ML-r²SCAN predicts that a film of TiNi2Ga on Ge(001) has an interface energy of 0.7 J/m².